Predictions of a model fitted to DFT for known or invented materials (not calculations):

Compound	Method	Remark	Work of separation [J/m²]
tetragonal V5Si3(110) covered by orthorhombic Ca2Sn(100)	ML-r2SCAN+rVV10	this method failed a lab check	2.03
P63mc AlN(10-10) on I222 Ag2BaSnSe4(010)	ML-r2SCAN+rVV10	this method failed a lab check	0.95
hexagonal V2AlC(0001) covered by bcc Na(110)	ML-r2SCAN+rVV10	this method failed a lab check	1.48
fcc Ac(100) covered by cubic CoGa(110)	ML-r2SCAN+rVV10	this method failed a lab check	2.32